ML estimates for materials that may not exist (not calculations):

When the junction between GaSb$_{0.125}$As$_{0.875}$ and Al$_{0.8125}$In$_{0.1875}$As grown on InP(110) is calculated with ML-HSE06 with spin–orbit coupling (remark: this method failed a lab check), the electron barrier from the first layer into the second is 0.74 eV.
When Ni$_{12}$O$_{13}$ (No. 12) is calculated with ML-HSE06, the hole mass is 1.91 m_e.
We ran ML-HSE06 on amorphous Ta52Al34Y14 oxide (remark: a learned potential made the glass) and found that its predicted gap with tail states is 4.90 eV.
We ran ML-r²SCAN with hybrid band edges on amorphous Ca$_{0.6}$Ga$_{0.4}$O$_{1.2}$ on InSb (remark: a learned potential made the glass; this method failed a lab check) and found that its electron barrier is 2.40 eV.
When a-Se$_{61}$As$_{21}$S$_{18}$ is calculated with ML-r²SCAN+D3 (remark: a learned potential made the glass), the predicted gap without tail states is 1.70 eV.
We ran ML-r²SCAN on Zn₄CrMo (P6₃mc) and found that its predicted band gap is 0.00 eV.
We ran ML-r²SCAN+rVV10 with HSE06 band edges on the I$_{\mathrm{Se}}$ defect in PbSe (No. 225) (at the allowed chemical potentials that minimize its formation energy) (remark: further charges may be stable) and found that its formation energy with Fermi level in mid gap is 0.31 eV.
When WGa$_2$Ta$_2$N$_8$ (No. 31) is calculated with ML-r²SCAN+rVV10, the energy of formation is -0.71 eV per atom.
We ran an ML model of the study of adsorption in HSE06 (starting from r²SCAN's structures) on Ag$_4$Cu$_6$Zn$_{12}$Ca$_3$(010) (No. 4) and found that its adsorption energy of S by HSE06 is -1.99 eV.
When the Al$_{\mathrm{Te}}$ defect in AlSc$_3$Te$_6$ (No. 2) is calculated with ML-HSE06 (remark: further charges may be stable), the transition level above valence band (0/-1) is 0.94 eV.
When bilayer Nb2NiS6 is calculated with ML-r²SCAN+rVV10 (remark: this method failed a lab check), the work of separation is 0.340 J/m².
When the junction between GaSb$_{0.3125}$As$_{0.6875}$ and GaP$_{0.875}$As$_{0.125}$ grown on InP(001) is calculated with ML-HSE06 with spin–orbit coupling (remark: this method failed a lab check), the electron barrier from the first layer into the second is 0.06 eV.
When V$_4$Se$_7$I$_8$N(100) (No. 12) is calculated with ML-r²SCAN, the ionization potential is 5.56 eV.
We ran ML-HSE06 on Nd$_6$C$_5$O$_6$ (No. 2) and found that its electronic permittivity is 5.20.
When amorphous Si61B25Al10Zr4 oxide is calculated with ML-r²SCAN with HSE06's shift (remark: a learned potential made the glass; this method failed a lab check), the predicted Tauc gap is 6.34 eV.
When CaBa$_2$P$_2$O$_8$ (No. 166) is calculated with ML-r²SCAN, the hole mass is 3.5 m_e.